{"compound": "K0.5Na0.5TaO3/BaSnO3 heterojunction, strained to BiScO3 (001)", "method": "an ML model of a dielectric-dependent hybrid + SOC", "remark": "this method failed a lab check", "electron barrier from K0.5Na0.5TaO3 into BaSnO3 [eV]": -0.68}
{"compound": "β-Bi0.75Lu0.5Ga0.75O3/β-(Al0.375Ga0.625)2O3 heterojunction, strained to β-Al0.5Ga1.5O3 (010)", "method": "an ML model of a dielectric-dependent hybrid + SOC", "remark": "this method failed a lab check", "electron barrier from β-Bi0.75Lu0.5Ga0.75O3 into β-Al0.75Ga1.25O3 [eV]": 0.87}
{"compound": "Sr0.5Ca0.5TiO3/PbHf0.75Ti0.25O3 on KNbO3(001)", "method": "an ML model of a dielectric-dependent hybrid + SOC", "remark": "this method failed a lab check", "electron barrier from Sr0.5Ca0.5TiO3 into PbHf0.75Ti0.25O3 [eV]": 0.27}
{"compound": "NaTa0.5Sb0.5O3/LaAl0.25Sc0.75O3 heterojunction, strained to SrTiO3 (001)", "method": "an ML model of a dielectric-dependent hybrid + SOC", "remark": "this method failed a lab check", "electron barrier from NaTa0.5Sb0.5O3 into LaAl0.25Sc0.75O3 [eV]": 1.60}
{"compound": "BaHf0.75Ti0.25O3/La0.5Bi0.5LuO3 heterojunction, strained to SrHf0.5Ge0.5O3 (001)", "method": "an ML model of a dielectric-dependent hybrid + SOC", "remark": "this method failed a lab check", "electron barrier from BaHf0.75Ti0.25O3 into La0.5Bi0.5LuO3 [eV]": 0.65}
{"compound": "KTa0.5Nb0.5O3/SrZr0.75Ti0.25O3 heterojunction, strained to PrScO3 (001)", "method": "an ML model of a dielectric-dependent hybrid + SOC", "remark": "this method failed a lab check", "electron barrier from KTa0.5Nb0.5O3 into SrZr0.75Ti0.25O3 [eV]": 1.24}
{"compound": "LaInO3/PbTi0.75Ge0.25O3 heterojunction, strained to KSbO3 (001)", "method": "an ML model of a dielectric-dependent hybrid + SOC", "remark": "this method failed a lab check", "electron barrier from LaInO3 into PbTi0.75Ge0.25O3 [eV]": -1.61}
{"compound": "Ba0.5Pb0.5Ti0.5Ge0.5O3/YIn0.75Lu0.25O3 heterojunction, strained to BaSn0.5Ge0.5O3 (001)", "method": "an ML model of a dielectric-dependent hybrid + SOC", "remark": "this method failed a lab check", "electron barrier from Ba0.5Pb0.5Ti0.5Ge0.5O3 into YIn0.75Lu0.25O3 [eV]": 1.18}
{"compound": "β-Al0.25In0.5Ga1.25O3/β-AlIn0.5Ga0.5O3 heterojunction, strained to β-Ga2O3 (−201)", "method": "an ML model of a dielectric-dependent hybrid + SOC", "remark": "this method failed a lab check", "electron barrier from β-Al0.25In0.5Ga1.25O3 into β-AlIn0.5Ga0.5O3 [eV]": 0.33}
{"compound": "Ba0.5Pb0.5SnO3/BaSnO3 heterojunction, strained to K0.5Ag0.5NbO3 (001)", "method": "an ML model of a dielectric-dependent hybrid + SOC", "remark": "this method failed a lab check", "electron barrier from Ba0.5Pb0.5SnO3 into BaSnO3 [eV]": -0.21}
{"compound": "K0.5Na0.5NbO3/AgTaO3 heterojunction, strained to SrTiO3 (001)", "method": "an ML model of a dielectric-dependent hybrid + SOC", "remark": "this method failed a lab check", "electron barrier from K0.5Na0.5NbO3 into AgTaO3 [eV]": 0.74}
{"compound": "SrZr0.75Hf0.25O3/KTaO3 heterojunction, strained to SrSn0.5Ti0.5O3 (001)", "method": "an ML model of a dielectric-dependent hybrid + SOC", "remark": "this method failed a lab check", "electron barrier from SrZr0.75Hf0.25O3 into KTaO3 [eV]": -1.96}